Estimated by a model fitted to DFT

| compound | theory | remark | ideal work of separation (W_sep) [J/m2] |
|---|---|---|---|
| I4/mmm NbPd3(001) on P-3m1 SrMg2As2(0001) | surrogate r2SCAN+rVV10 | this method failed a lab check: work of separation | 1.97 |
| film of TiAl(101) [P4/mmm] on BP(111)A [F-43m] | surrogate r2SCAN+rVV10 | this method failed a lab check: work of separation | 3.22 |